According to ML-r2SCAN+rVV10 with HSE06 band edges, HfSe2 monolayer on a Cd (10-10) electrode (remark: this method failed a lab check) has a Φ_Bn of 0.20 eV.
According to ML-r²SCAN, a neutral Pt vacancy in Co2RuPt14W7 in Cmc21 (Pt-rich) has an E_f of 1.59 eV.
According to ML-r²SCAN, the a-SiO2/a-HfO2 heterostructure with a ternary oxide interlayer of 50 cation% Lu and 50 cation% W (remark: a learned potential made the glass; this method failed a lab check; the HfO2 is largely crystalline) has a V_t shift of -0.099 V.
According to ML-HSE06, Sr3YCr2O8 in #1 has an optical dielectric constant of 4.73.